Properties predicted by machine learning for known or invented materials:

Ba4GeMn3S8 (space group R-3m, no. 166) was studied in ML-r²SCAN+rVV10, quasi-harmonic to first order, where its r²SCAN orientation-averaged coefficient of linear thermal expansion at 300 K equals 17.4 ×10⁻⁶ K⁻¹.
LaVPoO6 (space group P-31c) was studied in ML-r²SCAN+U, where its direction-averaged coefficient of linear thermal expansion (CLTE) at 300 K equals 9.7 ×10⁻⁶ K⁻¹.
CaSn2Zn2 (space group C2/m, no. 12) was studied in ML-r²SCAN, quasi-harmonic to first order, where its r²SCAN orientation-averaged coefficient of linear thermal expansion at 300 K equals 18.2 ×10⁻⁶ K⁻¹.
Within ML-DFT-r2SCAN, B2KO6U (space group P1, no. 1) is found to have a direction-averaged coefficient of linear thermal expansion (CLTE) at 300 K of 9.5 ×10⁻⁶ K⁻¹.
Within ML-r²SCAN, quasi-harmonic to first order, CdMg23Sr6 (space group Fm-3m, no. 225) is found to have a r²SCAN orientation-averaged coefficient of linear thermal expansion at 300 K of 19.0 ×10⁻⁶ K⁻¹.
Within ML-DFT-r2SCAN, Al2C4Ca5 (space group Cmce, no. 64) is found to have a direction-averaged coefficient of linear thermal expansion (CLTE) at 300 K of 10.4 ×10⁻⁶ K⁻¹.
Within ML-r²SCAN+U, Bi4CdO10Sn (space group Cmcm, no. 63) is found to have a direction-averaged coefficient of linear thermal expansion (CLTE) at 300 K of 9.4 ×10⁻⁶ K⁻¹.
Within ML-r²SCAN, quasi-harmonic to first order, AgGeInS4 (space group I-4, no. 82) is found to have a r²SCAN orientation-averaged coefficient of linear thermal expansion at 300 K of 8.7 ×10⁻⁶ K⁻¹.
CdHg3S4 (space group P-43m) was studied in ML-r²SCAN+rVV10, where its direction-averaged coefficient of linear thermal expansion (CLTE) at 300 K equals 3.5 ×10⁻⁶ K⁻¹.
Within ML-r²SCAN, quasi-harmonic to first order, CaNb2O8Th (space group C2, no. 5) is found to have a r²SCAN orientation-averaged coefficient of linear thermal expansion at 300 K of 11.8 ×10⁻⁶ K⁻¹.
Within ML-DFT-r2SCAN, Al3C11Ca3Cr6 (space group P6_3/mmc, no. 194) is found to have a direction-averaged coefficient of linear thermal expansion (CLTE) at 300 K of 6.8 ×10⁻⁶ K⁻¹.
Sr2TiO4 (strontium orthotitanate) (space group P2_1/c, no. 14) was studied in ML-DFT-r2SCAN, where its direction-averaged coefficient of linear thermal expansion (CLTE) at 300 K equals 10.8 ×10⁻⁶ K⁻¹.